Values estimated by a neural network for real and hypothetical materials (not calculations).

Calculations on the interface of AlAs with Hg$_{0.4375}$Mg$_{0.5625}$S$_{0.1875}$Se$_{0.8125}$, (001) orientation, at the in-plane lattice constant of InP with ML-HSE06 with spin–orbit coupling yield a predicted energy gap of AlAs of 1.72 eV.
With ML-r2SCAN+rVV10, we obtain for In$_{8}$As$_{4}$Pb$_{9}$S$_{3}$ in P2$_{1}$2$_{1}$2$_{1}$ a reflectance at 450 nm of 54.2 %.
Calculations on NiAu7Al2 in I4/mmm with ML-r²SCAN yield an energy of formation including the spin-orbit interaction of -0.18 eV/atom.
Calculations on K$_{3}$Eu(PO$_{4}$)$_{2}$ in Cccm with ML-r2SCAN shifted to the HSE06 gap yield a direct absorption coefficient at 589 nm of 0.0 per μm.
Calculations on lithium calcium fluoride (Li$_{5}$CaF$_{7}$) in P1 with ML-r2SCAN shifted to the HSE06 gap yield a static refractive index n(0) of 1.394.
With ML-r2SCAN+U, we obtain for BaFe$_{2}$(SO$_{3}$)$_{4}$ in Pbcn a tensile modulus of 73 GPa.
Calculations on BeAl2Te2Se2 in C2 with ML-r2SCAN and r2SCAN+rVV10 yield an ionic permittivity of 2.22.
Calculations on yttrium bismuth barium telluride (Y$_{6}$BiBa$_{2}$Te$_{3}$) in C2/m with ML-r2SCAN+rVV10 yield a resistivity–mean free path product along the worst axis of 61 ×10⁻¹⁶ Ω m².
With ML-r2SCAN+U, we obtain for Li$_{6}$Cu$_{9}$(VO$_{4}$)$_{8}$ in I-42m a D$_{calc}$ of 4.10 g/cm^3.
Calculations on the Tl(10-11) (P6$_{3}$/mmc)/ZrNi$_{3}$(10-10) (P6$_{3}$/mmc) interface with ML-r2SCAN+rVV10 yield a ΔΦ (Tl relative to ZrNi$_{3}$) of -0.95 eV.
With ML-r2SCAN+rVV10 with HSE06 band edges, we obtain for N incorporated on the Te sublattice in Bi$_{2}$Te$_{2}$Se in R-3m (remark: further charges may be stable) a transition level ε(0/-) measured down from the CBM of 0.73 eV.
With ML-r²SCAN, we obtain for Sc$_{4}$Cu$_{3}$Au intermetallic in Pmm2 a bulk modulus (K) of 93 GPa.
Calculations on Rh(001) on MoSi2(001) (molybdenum disilicide structure) with ML-r2SCAN+rVV10 (remark: this method failed a lab check) yield a work of adhesion W$_{ad}$ (at most 2γ_metal) of 5.5 J/m².
Calculations on BaCaAg2As2 in P-3m1 with ML-r2SCAN+rVV10 yield a predicted ∂E$_{g}$/∂(ln V) of -2.75 eV.
Calculations on YAl$_{12}$ intermetallic in I4/mmm with ML-r²SCAN yield a wavelength of the dip in R(λ) of 572 nm.
With ML-r²SCAN, we obtain for gallium copper boride (GaCuB) in Pmma a reflectance at 650 nm of 56.1 %.